Estimates for ideal, clean interfaces

At the surrogate r²SCAN+rVV10 level, ZrO2(210) (polar orthorhombic hafnia structure) covered by Re(0001) (remark: this method failed a lab check: a work of adhesion's change between two substrates) shows a work of separation of 1.78 J/m².
According to surrogate r²SCAN+rVV10, Os(0001) on Ta-ended Ta2AlC(0001) (211 MAX structure) (remark: this method has passed no lab check, and failed one on pairs that react) has a work of separation of 6.06 J/m².